Q: What does ML-HSE give for Sc3Ti2MnP4N (R3)?
A: The estimated band gap is 0.00 eV.

Q: What does ML-r²SCAN+rVV10 give for amorphous Nb93Ti7 oxide (remark: a learned potential made the glass)?
A: The Young's modulus is 67 GPa.

Q: What does ML-r²SCAN give for the (011̄2) facet of Mn-Sn-Ga compound MnSn₅Ga₄ (R3̄m, no. 166)?
A: The surface energy γ is 0.58 J/m².

Task: estimate the ML-r²SCAN result for CdTi₄N₃ (cadmium titanium nitride) (P6₃/mmc, no. 194).
Answer: plasma energy ħω_p (r2SCAN) 2.97 eV

Q: What does ML-HSE give for the Bi₂TeS₂ (001) surface (I4₁/amd, no. 141) (from the bulk band edges)?
A: The ionization potential (IP) is 5.51 eV.

Task: estimate the ML-r²SCAN and r²SCAN+rVV10 result for Cu2SO4 (Fddd).
Answer: ε∞ 3.77

Task: estimate the ML-r²SCAN result for an isolated Sn impurity in omega-Hf.
Answer: ΔH_sol (elemental solute reference) -0.74 eV

Q: What does ML-HSE give for Li₈NbO₆ (lithium niobium oxide) (P1̄, no. 2)?
A: The ε∞ is 3.28.